# Estimates from a network trained on simulations for known or invented materials (not first-principles results)

We ran ML-r2SCAN+rVV10 on Pnma Li3PO4(100) on P63mc GaN(11-20) (remark: this method failed a lab check) and found that its W_sep is 1.07 J m⁻².
When the PtCoO2(0001)/Sr3V2O8(01-12) interface is calculated with ML-r2SCAN+rVV10 (remark: this method failed a lab check), the W_sep is 1.86 J m⁻².
We ran ML-r2SCAN+rVV10 on Pm-3m VIr3(110) on P6222 NbSi2(0001) (remark: this method failed a lab check) and found that its W_sep is 5.52 J m⁻².
We ran ML-r2SCAN+rVV10 on Fm-3m CrN(100) on Pm-3m BaSnO3(100) (remark: this method failed a lab check) and found that its W_sep is 2.86 J m⁻².
We ran ML-r2SCAN+rVV10 on the KMgF3(110)/SnO(001) interface (remark: this method failed a lab check) and found that its W_sep is 0.26 J m⁻².
We ran ML-r2SCAN+rVV10 on the SrSb2O6(10-12)/MnF2(100) interface (remark: this method failed a lab check) and found that its W_sep is 0.98 J m⁻².
When the SiO2(110) [I-42d]/Bi2GeTe4(0001) interface, coincidence cell 2 is calculated with ML-r2SCAN+rVV10 (remark: this method failed a lab check), the W_sep is 0.57 J m⁻².
We ran ML-r2SCAN+rVV10 on the Ni3P(100)/CuAu3(100) interface (remark: this method failed a lab check) and found that its W_sep is 3.00 J m⁻².
We ran ML-r2SCAN+rVV10 on the Nb3Ge(111)/Zr(10-10) interface (remark: this method failed a lab check) and found that its W_sep is 4.19 J m⁻².
When the ScPO4(110)/tetragonal ZrO2(001) interface is calculated with ML-r2SCAN+rVV10 (remark: this method failed a lab check), the W_sep is 1.37 J m⁻².
We ran ML-r2SCAN+rVV10 on Fddd RuAl2(001) on R-3m Sb2Te3(0001) (remark: this method failed a lab check) and found that its W_sep is 1.06 J m⁻².
We ran ML-r2SCAN+rVV10 on P63/mcm Zr5Al3C(0001) on R-3c Ga2O3(01-12) (remark: this method failed a lab check) and found that its W_sep is 2.79 J m⁻².
When the rhombohedral InSe(0001)/BaGeF6(10-10) interface, coincidence cell 2 is calculated with ML-r2SCAN+rVV10 (remark: this method failed a lab check), the W_sep is 0.19 J m⁻².
We ran ML-r2SCAN+rVV10 on P42/mnm MgSb2O6(100) on P-4m2 CdZnTe2(001) [zincblende (100)] (remark: this method failed a lab check) and found that its W_sep is 0.59 J m⁻².
We ran ML-r2SCAN+rVV10 on Cmcm Hf3AlN(001) on C2/m As2Te3(100) (remark: this method failed a lab check) and found that its W_sep is 2.37 J m⁻².
When the rhombohedral Al2O3(01-12)/LaPt2(111) interface, coincidence cell 2 is calculated with ML-r2SCAN+rVV10 (remark: this method failed a lab check), the W_sep is 1.95 J m⁻².
We ran ML-r2SCAN+rVV10 on P63/mmc Ti3AlC2(0001) on Pna21 ZnSiN2(010) (remark: this method failed a lab check) and found that its W_sep is 3.71 J m⁻².
When the ZnF2(100)/La2SiO5(10-1) interface is calculated with ML-r2SCAN+rVV10 (remark: this method failed a lab check), the W_sep is 1.11 J m⁻².
We ran ML-r2SCAN+rVV10 on the Pt(100)/Mg2NF(001) interface (remark: this method failed a lab check) and found that its W_sep is 1.98 J m⁻².
We ran ML-r2SCAN+rVV10 on Fm-3m BaSe(100) on P21/c TaON(11-1) (remark: this method failed a lab check) and found that its W_sep is 0.62 J m⁻².
We ran ML-r2SCAN+rVV10 on I4/mmm WSi2(001) on Immm K2PtS2(001) (remark: this method failed a lab check) and found that its W_sep is 0.47 J m⁻².
We ran ML-r2SCAN+rVV10 on the TiN(100)/HfTe2(0001) interface (remark: this method failed a lab check) and found that its W_sep is 0.77 J m⁻².
When the NiAs(10-10)/BaMoO3(100) interface is calculated with ML-r2SCAN+rVV10 (remark: this method failed a lab check), the W_sep is 1.19 J m⁻².
We ran ML-r2SCAN+rVV10 on Cmcm AgCuS(010) on P42/mnm SnO2(100) (remark: this method failed a lab check) and found that its W_sep is 0.62 J m⁻².